Machine-learning estimates, not calculations

compound & functional & remark & work of separation [J/m²] \\
\hline
Pnma SrZnO2(101) on I4/mmm Ca4Sb2O(001) & ML-estimated r2SCAN+rVV10 & - & 1.01 \\
Fm$\bar{3}$m Cu(111)/Pm$\bar{3}$m Ti$_3$AlC(100) & ML-estimated r2SCAN+rVV10 & - & 3.17 \\
P4/nmm PrOI(001)/Fm$\bar{3}$m NiO(100) & ML-estimated r2SCAN+rVV10 & - & 0.37 \\
R$\bar{3}$m RbSmSe$_2$(0001)/P$\bar{3}$m1 Ge$_2$Sb$_2$Te$_5$(0001) & ML-estimated r2SCAN+rVV10 & - & 0.32 \\
Pnma Ir$_2$Si(001)/I4/mmm Hf$_3$Te$_2$(001) & ML-estimated r2SCAN+rVV10 & - & 0.97 \\
Fd-3m HfMo2(100) on Fm-3m Pt(110) & ML-estimated r2SCAN+rVV10 & - & 6.66 \\
P2$_1$/m Pt$_6$Si$_5$(001)/Pm$\bar{3}$m VTc(111) & ML-estimated r2SCAN+rVV10 & - & 5.01 \\
Fm$\bar{3}$m Ag(111)/Immm K$_2$PtS$_2$(011) & ML-estimated r2SCAN+rVV10 & this method failed a lab check: work of separation & 0.57 \\
Fm$\bar{3}$m Cu(111)/I4/m Zr$_5$Te$_4$(100) & ML-estimated r2SCAN+rVV10 & - & 1.11 \\
Pm$\bar{3}$m LaCd(100)/Fm$\bar{3}$m NbC(100) & ML-estimated r2SCAN+rVV10 & - & 2.11 \\
Al$_3$Sc(111) in contact with SnO$_2$(100) & ML-estimated r2SCAN+rVV10 & this method failed a lab check: a work of adhesion's change between two substrates & 3.71 \\
P6$_3$/m Ti$_3$Se$_4$(10$\bar{1}$0)/Fm$\bar{3}$m Cs$_2$ZrCl$_6$(100) & ML-estimated r2SCAN+rVV10 & this method failed a lab check: work of separation & 0.54 \\
Pm$\bar{3}$m NdHg(110)/Fm$\bar{3}$m HoS(100) & ML-estimated r2SCAN+rVV10 & - & 1.32 \\
P4/nmm TaMoN(001)/P4$_2$/n Ag$_4$SiO$_4$(111) & ML-estimated r2SCAN+rVV10 & this method failed a lab check: work of separation & 1.58 \\